In place of calculations or measurements, all entries below give a machine-learned model's estimate of what the named method would yield. Some random noise has been added.

We consider the Ru(0001)/tugarinovite-type MoO2(010) stack with C impurities at 9.9e14 cm⁻² between the layers (remark: not checked against measurements), for which the estimated r2SCAN relaxed interfacial work of separation is 1.6 J/m².
In the case of interstitial Zr at the buried interface of BaGe-covered Si(001) (remark: an idealized interface), the dopant segregation energy (positive if the dopant prefers the semiconductor interior to every interface site) from estimated r2SCAN is about -1.34 eV.
The estimated HSE06 result for the binding energy (separated minus paired, all defects neutral) of the nearest-neighbour pair of interstitial N and Mn on a host lattice site in Si is 1.92 eV.
In this work, the relaxed work of adhesion for Fe(110) on BaO-ended BaSnO3(001) (cubic perovskite structure) with 1.3e15 S atoms per square centimetre between them (remark: this method failed a lab check: a work of adhesion's change between two substrates) at the estimated r2SCAN+rVV10 level is 0.3 J/m².
Result for a single Ge atom replacing Si placed at the BeAu (relaxed from COD 1510595)-on-Si(001) interface (remark: an idealized interface), estimated r2SCAN level, segregation energy per atom (most stable interface position minus a position inside the semiconductor): about -0.34 eV.
The interstitial binding energy (relative to the existing neutral cluster and a distant neutral interstitial, positive if bound) obtained with estimated HSE06 for the Hf interstitial bound to the Si2V cluster in germanium is 3.7 eV.
The segregation energy (final minus initial energy as the dopant leaves the semiconductor interior for the best interface site) that estimated r2SCAN assigns to the amorphous Zn0.7Zr0.3O1.3/Si(001) interface with the Al interstitial (remark: an idealized interface; a learned potential made the glass) is -4.6 eV.
Density functional theory with estimated HSE06 puts the incremental interstitial binding energy for interstitial Ta attached to a single In4V defect in Ge (remark: all defects neutral) at 1.84 eV.
With exchange and correlation described by estimated HSE06, the interstitial trapping energy for the defect in Si (Fd-3m) made by adding one Ag atom in an interstitial position to the dopant-decorated vacancy Sn2V (remark: all defects neutral) is 3.2 eV.
